Crystal & Symmetry & Theory & Result \\
\hline
AgF$_{11}$Hf$_{2}$Rb & C2/m & ML-r2SCAN+U shifted to the HSE06 gap & direct absorption onset at α = 1 μm⁻¹ 3.24 eV \\
CaNi4P3 & P4/mmm & ML-r2SCAN & interband contribution to ε$_{2}$ at 1.25 eV 14.8 \\